A fitted model's guesses for materials that may not exist (not first-principles results):

IrHf$_{3}$Te [Cm, No. 8], (111) slab / an ML model of the study of adsorption in HSE06 (starting from r2SCAN's structures) / DFT-HSE06 adsorption energy of atomic chlorine -2.7 eV
Ru$_{7}$Ti [Cmc2$_{1}$, No. 36], (110) slab / ML-RPBE / adsorption energy of atomic oxygen at the GGA-RPBE level -0.8 eV